Estimates, from a fitted model

For each compound: ML-estimated band gap [eV]; ML-estimated hardness [HV]
LaBr0.75F2.25: 6.79, 238
NS2SeTb3 [No. 12]: 2.15, 458
Ag2Cs4Mg6S9: 3.56, 184
CsInTe3Zn: 1.86, 125
CdS5Sr2: 2.50, 257
MgTi2(VO5)2 [P21/c]: 2.56, 759
BaHf0.9Mo0.1P2O8: 3.07, 653
In8S5Te7: 1.51, 158
Ge0.5TePb0.5: 0.49, 89
CdGe3K2Se8: 2.27, 163
C5.98Ga0.02H6Cl2CuN4 [No. 2]: 2.56, 215
CuLa4NiO10Sr2 [No. 65]: 2.11, 754
N2BaGe: 3.27, 775
Cs0.75Rb0.25GdS2: 3.73, 198
CsPbI1.13Br1.87: 2.22, 44.1
Ca2MnOsO6: 0.52, 892
Ba4Ge3Bi4O16: 3.31, 441
Na3CuSnSe1.6Te2.4: 1.14, 131
CLi2O15Tm3V3: 3.17, 570
LaCu0.392Ag0.008Te2: 0.60, 229
Ga0.3In0.7HO2: 3.90, 563
Sr0.59Ba0.41Br2: 6.12, 43.1
Fe3K2S4: 0.83, 178
Tl0.64In0.8Sn0.36Se2: 1.51, 108
AsBaNa: 1.11, 253
Tl2Hg3Se3.85S0.15: 1.55, 55
Sr0.08Pb0.92Te0.55Se0.35S0.1: 0.43, 59
SeSi2: 1.10, 428
BaScCuS2.91Se0.09: 2.03, 326
Ba7Sb0.6B2.4O9F5: 4.33, 415
CaCo3Mn4O12: 1.13, 1218
Sr1.5Ca0.5MgMoO6: 2.72, 954